Surrogate-model predictions

C-type Sc2O3, pair made of the carbon interstitial and the potassium interstitial
functional: ML-predicted HSE06 hybrid DFT
Eb (positive means attraction) for (C_i-K_i)^3+ from C_i^2+ + K_i^+: -0.11 eV

quartz (SiO2) (No. 154), pair made of a vacant silicon site and the hydrogen interstitial
functional: estimated HSE06 hybrid DFT
Eb (positive means attraction) for neutral pair from neutral constituents: 4.84 eV

4H-SiC, pair made of carbon-site lithium and carbon-site platinum
functional: ML-estimated HSE06 hybrid DFT
Eb (positive means attraction) for (Li_C-Pt_C)^2+ from Li_C^+ + Pt_C^+: 2.07 eV

polar orthorhombic HfO2 (No. 29), pair made of hafnium-site titanium and the iron interstitial
functional: ML-predicted HSE06 hybrid DFT
remark: shallow levels aren't counted
(2+/+) double donor level above the valence band: 2.81 eV

θ-Al2O3, pair made of oxygen-site carbon and the hydrogen interstitial
functional: surrogate HSE06 hybrid DFT
Eb (positive means attraction) for neutral pair from neutral constituents: 3.94 eV

bixbyite In2O3 (Ia-3), Sn on In's site next to Ta on In's site
functional: estimated HSE06 hybrid DFT
Eb (positive means attraction) for neutral pair from neutral constituents: -0.63 eV

zinc-blende Si0.5Ge0.5, pair made of silicon-site boron and the chromium interstitial, an ordered alloy
functional: ML-estimated HSE06 hybrid DFT
Eb (positive means attraction) for neutral pair from neutral constituents: 1.39 eV

B1 MgO, pair made of magnesium-site boron and the lithium interstitial
functional: surrogate HSE06 hybrid DFT
Eb (positive means attraction) for Fermi energy at the valence band edge: 0.31 eV

ZnGaInO4 (No. 10), pair made of gallium-site aluminum and gallium-site beryllium, an ordered alloy
functional: ML-HSE06 hybrid DFT
Eb (positive means attraction) for Fermi energy at the valence band edge: 0.06 eV

diamond cubic Si (Fd-3m), vacancy of Si next to interstitial vanadium (V, which isn't a vacancy)
functional: ML-estimated HSE06 hybrid DFT
Eb (positive means attraction) for (Va_Si-vanadium_i)^0 from Va_Si^- + vanadium_i^+: 2.79 eV

ordered Hf0.5Zr0.5O2 (No. 7), pair made of oxygen-site bromine and a vacant oxygen site, an ordered alloy
functional: ML-HSE06 hybrid DFT
Eb (positive means attraction) for (Br_O-Va_O)^5+ from Br_O^3+ + Va_O^2+: -0.02 eV

2H-AlN, pair made of aluminum-site silicon and the carbon interstitial
functional: ML-estimated HSE06 hybrid DFT
Eb (positive means attraction) for (Si_Al-C_i)^3+ from Si_Al^+ + C_i^2+: -0.96 eV

wurtzite GaN (P63mc), C on Ga's site next to interstitial O
functional: surrogate HSE06 hybrid DFT
Eb (positive means attraction) for neutral pair from neutral constituents: 2.24 eV

HfSiO4 (No. 141), pair made of hafnium-site lanthanum and the carbon interstitial
functional: surrogate HSE06 hybrid DFT
Eb (positive means attraction) for Fermi energy at the valence band edge: 1.12 eV

zinc-blende CdTe, pair made of cadmium-site aluminum and tellurium-site iodine
functional: ML-estimated HSE06 hybrid DFT
Eb (positive means attraction) for (Al_Cd-I_Te)^2+ from Al_Cd^+ + I_Te^+: -0.35 eV

rutile SnO2 (No. 136), pair made of tin-site arsenic and tin-site phosphorus
functional: ML-predicted HSE06 hybrid DFT
Eb (positive means attraction) for neutral pair from neutral constituents: 0.9 eV